Neural-network predictions (not calculations).

When SrHfO3/Sr0.5Pb0.5Sn0.75Ge0.25O3 on KNbO3(001) is calculated with an ML model of a dielectric-dependent hybrid with spin–orbit coupling (remark: this method failed a lab check), the hole barrier from the first layer into the second is -0.95 eV.